Q: What does ML-HSE give for a Cl_Se center in rhombohedral Sc2Se2S in R3m, No. 160 (remark: further charges may be stable)?
A: The transition level above valence band (+1/0) is 1.6 eV.

Task: estimate the ML-r²SCAN result for K2Na2NpO4 in P-1 (remark: without LO-TO splitting).
Answer: top optical phonon 550 cm-1

Task: estimate the ML-RPBE result for tetragonal In2Ir5GeRu2(100) surface in P4/mbm, No. 127.
Answer: adsorption energy of O by RPBE 0.5 eV

Q: What does ML-r2SCAN+rVV10 give for a barium fluoride (110) [Fm-3m]/lanthanum oxyorthosilicate (100) [P2_1/c] junction (remark: this method failed a lab check)?
A: The work of separation is 1.0 J/m².

Task: estimate the ML-r²SCAN result for cubic PaIr3(310) surface in Pm-3m, No. 221.
Answer: work function 4.1 eV

Task: estimate the ML-r2SCAN+rVV10 with HSE06 band edges result for a Re_W center in rhombohedral WSe2 in R3m, No. 160 (remark: further charges may be stable).
Answer: transition level above valence band (+1/0) 1.1 eV

Task: estimate the ML-r2SCAN with HSE06 band edges result for an Al_Ge center in orthorhombic Ca2Ge in Pnma, No. 62 (at the chemical potential limit most favorable to the defect) (remark: further charges may be stable).
Answer: formation energy with Fermi level in mid gap 0.3 eV

Task: estimate the ML-r2SCAN+rVV10 result for a sodium octafluoroprotactinate(V) (001) [I4/mmm]/tin monoxide (001) [P4/nmm] junction (remark: this method failed a lab check).
Answer: work of separation 0.1 J/m²